Estimates for ideal, clean interfaces

At the estimated r2SCAN+rVV10 level, P6/mmm LaGa2(10-12) on Fm-3m Au(110) shows a work of separation of 2.77 J/m². At the estimated r2SCAN+rVV10 level, Ru₅Si₃(100)/Na₂O(111) (remark: this method failed a lab check: work of separation) shows a work of separation of 1.33 J/m². According to estimated r2SCAN+rVV10, P63mc PbI2(0001) [4H polytype] on R-3m RbLuSe2(10-14) has a work of separation of 0.23 J/m². At the estimated r2SCAN+rVV10 level, Ni₂Si(101)/Bi₄Te₃(10-14) (remark: this method failed a lab check: work of separation) shows a work of separation of 1.63 J/m². According to estimated r2SCAN+rVV10, ZrC(100)/LaSn₃(100) has a work of separation of 2.18 J/m². At the estimated r2SCAN+rVV10 level, Pm-3m VIr3(100) on Pm-3m NbIr3(100) shows a work of separation of 7.8 J/m². According to estimated r2SCAN+rVV10, InTe(100)/As₂S₃(010) (remark: this method failed a lab check: work of separation) has a work of separation of 0.31 J/m². According to estimated r2SCAN+rVV10, BaSrTi₂O₆(100) [perovskite (110)]/CdZnTe₂(100) [zincblende (110)] has a work of separation of 0.67 J/m². At the estimated r2SCAN+rVV10 level, a Cd(0001)/bismite-structured Bi₂O₃(−101) stack (remark: this method failed a lab check: a work of adhesion's change between two substrates) shows a work of separation of 0.57 J/m². At the estimated r2SCAN+rVV10 level, Ti₂O₃(11-20)/Hf₃Ge₂(100) shows a work of separation of 2.18 J/m². According to estimated r2SCAN+rVV10, Cmcm FeAl6(001) on Pm-3n W(111) has a work of separation of 5.12 J/m². At the estimated r2SCAN+rVV10 level, CsH(100)/Li₃Sb(100) shows a work of separation of 0.8 J/m². At the estimated r2SCAN+rVV10 level, Fm-3m LaP(100) on P63mc AlN(10-10) shows a work of separation of 1.08 J/m². At the estimated r2SCAN+rVV10 level, P63/mmc Ta2GaC(0001) on P6/mmm YSi2(11-20) shows a work of separation of 3.42 J/m². According to estimated r2SCAN+rVV10, Pt₂Ge₃(100)/Ti₂AlC(0001) has a work of separation of 4.19 J/m². At the estimated r2SCAN+rVV10 level, ScSb(100)/PtTe₂(0001) shows a work of separation of 0.46 J/m². According to estimated r2SCAN+rVV10, VRh₃(100)/LaZn₅(10-10) has a work of separation of 3.89 J/m². According to estimated r2SCAN+rVV10, monoclinic Ga₂O₃(100)/AlInAs₂(100) [zincblende (110)] has a work of separation of 0.8 J/m². At the estimated r2SCAN+rVV10 level, Fd-3m Bi2Ir2O7(111) on Fm-3m Al(111) shows a work of separation of 3.08 J/m². At the estimated r2SCAN+rVV10 level, P63/mmc Ru(0001) on F-43m LiZnN(110) (remark: this method failed a lab check: work of separation) shows a work of separation of 2.57 J/m². According to estimated r2SCAN+rVV10, Pm-3m ScRh3(110) on F-43m ZnSe(110) (remark: this method failed a lab check: work of separation) has a work of separation of 2.26 J/m². According to estimated r2SCAN+rVV10, TaB₂(0001)/ZnGa₂O₄(111) (remark: this method failed a lab check: work of separation) has a work of separation of 3.73 J/m². According to estimated r2SCAN+rVV10, NiSi(011)/Pt(111) has a work of separation of 4.08 J/m². At the estimated r2SCAN+rVV10 level, Nb₄N₅(001)/NbAs₂(20-1) shows a work of separation of 1.43 J/m². At the estimated r2SCAN+rVV10 level, Cu₆Sn₅(001)/Y₃Ge₅(011) shows a work of separation of 1.64 J/m². According to estimated r2SCAN+rVV10, Ni₃Ge(100)/NbTe₂(10-1) has a work of separation of 2.2 J/m². According to estimated r2SCAN+rVV10, I4/mcm Ta2Ni(211) on Fm-3m Ir(100) has a work of separation of 6.92 J/m². At the estimated r2SCAN+rVV10 level, NbGe₂(0001)/PrPt₂(111) shows a work of separation of 3.11 J/m². According to estimated r2SCAN+rVV10, InN(0001)B/KDyS₂(0001) has a work of separation of 0.6 J/m². According to estimated r2SCAN+rVV10, Immm RbO(001) on R-3m TlBiS2(0001) has a work of separation of 0.42 J/m². According to estimated r2SCAN+rVV10, Im-3m Mo(110) on Pbcn MgNb2O6(100) (remark: this method failed a lab check: work of separation) has a work of separation of 1.14 J/m². At the estimated r2SCAN+rVV10 level, Lu(0001)/Nb₂Se(001) shows a work of separation of 2.31 J/m².